Predictions of a model fitted to DFT for materials that may not exist (not simulated directly):

[ML-r2SCAN+rVV10] C22H4I8O2 in P-1: effective mass (holes) = 2.8 mₑ
[ML-r2SCAN+rVV10] C12H17NO2S4 in P-1: K0 = 12 GPa
[ML-HSE06 + SOC] In0.125Ga0.875As0.6875P0.3125/AlP0.0625As0.9375 interface on In0.4375Ga0.5625As(001) (remark: this method failed a lab check): conduction band offset (AlAs0.9375P0.0625 relative to In0.125Ga0.875As0.6875P0.3125) = 0.3 eV
[ML-DD-RSH-CAM] La2In2Si2C2O13 in C2/m: estimated Eg = 6.0 eV
[ML-r2SCAN] amorphous Mg55Pd45 oxynitride with 28% N (remark: a learned potential made the glass): formation energy per atom = -1.7 eV/atom
[ML-r2SCAN] amorphous SiO2–HfO2 dielectric stack incorporating a layer of In–Na–O with cation fractions of 75% In and 25% Na (remark: a learned potential made the glass; this method failed a lab check; the HfO2 is largely crystalline): ΔVt = -0.65 V
[ML-r2SCAN+rVV10] amorphous La53Si47 oxynitride with 47% N (remark: a learned potential made the glass): elastic modulus = 96 GPa
[ML-r2SCAN+rVV10 with HSE06 band edges] WS2 monolayer/Ir(111) interface (remark: this method failed a lab check): n-type SBH = 0.9 eV
[ML-HSE06 + SOC] Al0.6875In0.3125As/Ge interface on Ge(110) (remark: this method failed a lab check): conduction band offset (Ge relative to In0.3125Al0.6875As) = -0.1 eV
[ML-r2SCAN] Cu3Ga4Al7O18 in C2/m, at 300 K: lattice thermal conductivity without isotope scattering = 14 W m-1 K-1
[ML-r2SCAN+rVV10] Hg2In4O2SeS4At2 in P1: estimated Eg = 0.8 eV
[ML-r2SCAN+rVV10] glassy (B2O3)0.439(SiO2)0.273(CaO)0.212(Al2O3)0.076 (remark: a learned potential made the glass): ρ = 2.3 g/cm3
[ML-r2SCAN] barium metastannate (BaSnO3) in P2_1/c, (100) slab: VBM depth below vacuum = 5.6 eV
[ML-r2SCAN+rVV10] Si6H8O2 in C2/m: effective mass (holes) = 1.5 mₑ
[ML-r2SCAN+rVV10] ZrSe3 monolayer/TaN(100) interface: unrelaxed W_sep = 3.0 J/m2
[ML-r2SCAN+rVV10 with HSE06 band edges] Fm-3m TaN(100) contact to P6_3mc InN(11-20) (remark: this method failed a lab check): n-type SBH = -0.8 eV
[ML-r2SCAN+rVV10] calcium lanthanum titanium oxide CaLa2TiO6 in P2_1/c, (011) slab: VBM depth below vacuum = 4.3 eV
[ML-r2SCAN+rVV10 with HSE06 band edges] I-4 Hg2GeSe4(001) on top of F-43m CdTe(110): valence band offset (Hg2GeSe4 relative to CdTe) = -0.3 eV
[ML-r2SCAN] Au3Ni on amorphous Al2O3 (remark: a learned potential made the glass; this method failed a lab check): metal gate effective work function = 4.9 eV
[ML-r2SCAN] SrMn3N4 in Pm-3m, neutral N vacancy, N-rich: E_form = 0.0 eV
[ML-HSE06] elemental sulfur (S) in P3_121, (10-10) slab, from the bulk band edges: VBM depth below vacuum = 6.1 eV
[ML-r2SCAN] 4H-SiC(000-1)/ReSi interface: γ_int = 1.9 J/m2
[ML-r2SCAN] LaGeAsTe in P-1: ΔEf = -1.0 eV/atom
[ML-r2SCAN+U+rVV10] Ni6Se2As2O17 in R32: estimated Eg = 2.9 eV
[ML-r2SCAN+rVV10 with HSE06 band edges] HgAlSbTe in R3m, F atom occupying a Te lattice site, under the most favorable growth conditions for the defect (remark: further charges may be stable): defect formation energy E^f for a mid-gap Fermi level = 1.7 eV
[ML-r2SCAN] amorphous Si48La31Ti21 oxide (remark: a learned potential made the glass): formation energy per atom = -3.2 eV/atom
[ML-HSE06] silicon(II) oxide (SiO) in P6_3/mmc: estimated Eg = 1.1 eV
[ML-r2SCAN+U] MgCrF6 in R-3: effective mass (holes) = 12 mₑ
[ML-r2SCAN] Ho2Se3 in R-3c: electron effective mass m* = 1.0 mₑ
[ML-r2SCAN] amorphous SiO2–HfO2 dielectric stack incorporating a layer of Ge–Sc–O with cation fractions of 75% Ge and 25% Sc (remark: a learned potential made the glass; this method failed a lab check; the HfO2 is largely crystalline): ΔVt = -0.07 V
[ML-r2SCAN] neodymium copper silicide NdCuSi in P6_3/mmc, (0001) slab: work function φ = 2.1 eV
[ML-PBEsol] barium strontium copper germanide BaSr2Cu3Ge3 in C2/m: electron-phonon resistivity at 300 K = 46 μΩ-cm